Neural-network predictions for materials that may not exist (not simulated directly).

We ran ML-r2SCAN+rVV10 on the CdTaS$_{4}$ bilayer (remark: this method failed a lab check) and found that its work of separation is 0.343 J/m^2.